# Output of a DFT surrogate for materials that may not exist (not simulated directly)

crystal & space group & method & hole mass [m_e] \\
\hline
SnNSe & P2$_{1}$/c & ML-r2SCAN+rVV10 & 0.312 \\